Estimated by a model fitted to DFT

Crystal	Space group	System	Functional	Result
monoclinic HfO2	-	N_O-Ni_Hf complex	estimated HSE06	binding energy associated with N_O(-1) + Ni_Hf(-2) → N_O–Ni_Hf(-3) -0.39 eV
wurtzite GaN	P63mc	Hf on the Ga sublattice next to substitutional Li on the Ga site	surrogate HSE06	association energy for Hf_Ga(+1) + Li_Ga(0) → Hf_Ga–Li_Ga(+1) 0.29 eV